Surrogate-model predictions

4H-SiC in P63mc, complex of a single Pd atom replacing C and O occupying one C site at nearest-neighbour separation
functional: surrogate HSE06
defect-pair binding energy for O_C(+2) + Pd_C(+1) → O_C–Pd_C(+3): -0.36 eV

monoclinic HfO2 in P21/c, extra, interstitial lithium atom beside a fluorine interstitial
functional: ML-HSE06
remark: shallow levels aren't counted
0/-2 thermodynamic level below the CBM: 0.01 eV

α-Al2O3, Cu_i-F_i pair
functional: ML-HSE06
charge-conserving binding energy for Cu_i(+2) + F_i(-1) → Cu_i–F_i(+1): 1.3 eV